Surrogate-model predictions for known or invented materials

Within ML-r²SCAN, orthorhombic CaIrAu in Imma is found to have an estimated energy gap including spin-orbit interaction of 0.00 eV. hexagonal LaNb<sub>2</sub>V<sub>2</sub>In<sub>4</sub>C in P6/mmm was studied in ML-r²SCAN, where its average interband ε₂ between 800 and 2500 nm equals 35.3. Within ML-r²SCAN, monoclinic Ba<sub>5</sub>B<sub>4</sub>O<sub>10</sub>F<sub>2</sub> in C2/c is found to have a vibrational contribution to the free energy at 298 K of 43 meV atom⁻¹. rhombohedral Ga<sub>4</sub>Bi<sub>3</sub>As in R3m was studied in ML-r2SCAN+rVV10, where its D<sub>calc</sub> equals 6.92 g/cm^3.